Rough figures, taken from calculations and perturbed at random

monoclinic HfO2, complex of Ti at a site normally held by Hf and a single Al atom replacing Hf at nearest-neighbour separation
functional: approximate HSE06
ε(0/-1) measured down from the conduction band edge: 4.78 eV

4H-SiC, N replacing a C atom beside N on the C site
functional: approximate HSE06
complex binding energy for total charge +2: -0.27 eV